About these data: all values are estimated by a machine-learned model of the named method and are neither calculated nor measured. Some random noise has been added.

The surrogate r2SCAN prediction for the segregation energy of the C interstitial at the buried interface of Au-covered Si(110) (remark: an idealized interface) is about -1.9 eV.
Surrogate r2SCAN puts the segregation energy (dopant energy at the best interface site minus that inside the semiconductor) for the O_i defect at the boundary between Si(001) and a film of CaGe (remark: an idealized interface) at about -2.3 eV.
For F at an interstitial site bound to a cluster of four Sn substituted next to a vacancy in silicon, we find the surrogate HSE06 interstitial trapping energy (energy before capture minus energy after, neutral charge states throughout) to be 1.34 eV.
Surrogate r2SCAN+rVV10 predicts the work of separation for corundum-type Al2O3(0001) covered first with N at a dose of 5.1e14 cm^-2 and then with Ir(001) (remark: this method failed a lab check: a work of adhesion's change between two substrates) to be about 1.44 J/m2.
Result for Sc at an interstitial site added to the C4V cluster in Si (Fd-3m) (remark: all defects neutral), surrogate HSE06 level, interstitial trapping energy: 6.00 eV.
For a substitutional Ga atom placed at the Zr2Si (relaxed from COD 2310931)-on-Ge(111) interface (remark: an idealized interface), we find the surrogate r2SCAN dopant segregation energy (positive if the dopant prefers the semiconductor interior to every interface site) to be -1.2 eV.
In the case of Re(0001) bonded to ZnO(10-10) (wurtzite structure) with F at 2/3 monolayer coverage in between (remark: this method failed a lab check: a work of adhesion's change between two substrates), the film-substrate work of separation (including relaxation, with the impurity remaining on the surface where it is more stable) from surrogate r2SCAN+rVV10 is 1.0 J/m2.
The surrogate r2SCAN+rVV10 value of the work of separation for Ag(111)/GeO2(101) (rutile structure) with 14.1 atoms of N per square nanometre between film and substrate (remark: this method failed a lab check: a work of adhesion's change between two substrates) is 0.28 J/m².
For the Pd_i defect adjacent to the Al_i defect in rock-salt MgO (remark: all defects neutral), the surrogate HSE06 pair binding energy is 3.56 eV.
For Sb on the Si sublattice at an interface site in the PdSi/Si(110) stack (remark: an idealized interface), the bulk-to-interface segregation energy expected from surrogate r2SCAN is -1.31 eV.
For an interface holding 3.7 atoms of Si per square nanometre between Co(0001) and rutile-type TiO2(100) (remark: this method failed a lab check: a work of adhesion's change between two substrates), surrogate r2SCAN+rVV10 gives the work of separation (relaxed, with the impurity staying on whichever surface gives the lower energy) as about 1.04 J/m2.
The entry for the complex formed when interstitial F joins a vacant site bordered by four Mg in substitutional positions in Si records the surrogate HSE06 capture energy (drop in energy on adding one neutral interstitial to the neutral cluster) as about 4.9 eV.
Entry for substitutional Se on the Si site next to the Si vacancy in SiGe: surrogate HSE06 neutral complex binding energy = about 2.3 eV.
